A fitted model's guesses for possibly hypothetical materials.

When Zr6CoY2 (P-62m, No. 189) is calculated with ML-r²SCAN (remark: probably metallic, and in good metals electrons carry most of the heat), the minimum lattice thermal conductivity κ_min is 0.64 W/mK.
When LiAlGe (P4/nmm, No. 129) is calculated with ML-r²SCAN (remark: probably metallic, and in good metals electrons carry most of the heat), the minimum lattice thermal conductivity κ_min is 1.1 W/mK.
We ran ML-r²SCAN on AsGaRh2S6 (P21/m) and found that its minimum lattice thermal conductivity κ_min is 0.75 W/mK.
We ran ML-r²SCAN on V2PdPt (P4/mmm, No. 123) (remark: probably metallic, and in good metals electrons carry most of the heat) and found that its minimum lattice thermal conductivity κ_min is 1.1 W/mK.
We ran ML-r²SCAN on BaAu6Te (R-3m, No. 166) (remark: probably metallic, and in good metals electrons carry most of the heat) and found that its minimum lattice thermal conductivity κ_min is 0.32 W/mK.
When Y5IrZn4 (P4/mmm, No. 123) is calculated with ML-r²SCAN (remark: probably metallic, and in good metals electrons carry most of the heat), the minimum lattice thermal conductivity κ_min is 0.63 W/mK.
We ran ML-r2SCAN+rVV10 on H25W2Au2C22Se8N3 (I-4, No. 82) and found that its minimum lattice thermal conductivity κ_min is 0.56 W/mK.
We ran ML-r²SCAN on Sr12Hf3TiF40 (Cmcm, No. 63) and found that its minimum lattice thermal conductivity κ_min is 1.0 W/mK.
We ran ML-r²SCAN on AgZn5Cr6 (Ima2, No. 46) (remark: probably metallic, and in good metals electrons carry most of the heat) and found that its minimum lattice thermal conductivity κ_min is 1.0 W/mK.
We ran ML-r²SCAN on Co3Pd2 (Cmmm, No. 65) (remark: probably metallic, and in good metals electrons carry most of the heat) and found that its minimum lattice thermal conductivity κ_min is 1.1 W/mK.
We ran ML-r²SCAN on Y12Fe2Ag3 (I4/mmm) (remark: probably metallic, and in good metals electrons carry most of the heat) and found that its minimum lattice thermal conductivity κ_min is 0.49 W/mK.
When MgSi3 (P6_3/mmc, No. 194) is calculated with ML-r²SCAN (remark: probably metallic, and in good metals electrons carry most of the heat), the minimum lattice thermal conductivity κ_min is 1.1 W/mK.
When Ag2Ir8In (C2/m, No. 12) is calculated with ML-r²SCAN (remark: probably metallic, and in good metals electrons carry most of the heat), the minimum lattice thermal conductivity κ_min is 0.83 W/mK.
We ran ML-r²SCAN on Li2Te4O9 (P-1, No. 2) and found that its minimum lattice thermal conductivity κ_min is 0.73 W/mK.
We ran ML-r²SCAN on Ca4CuSrN2 (Amm2, No. 38) (remark: probably metallic, and in good metals electrons carry most of the heat) and found that its minimum lattice thermal conductivity κ_min is 0.71 W/mK.
When ZrPt2Nb5 (Immm, No. 71) is calculated with ML-r²SCAN (remark: probably metallic, and in good metals electrons carry most of the heat), the minimum lattice thermal conductivity κ_min is 0.9 W/mK.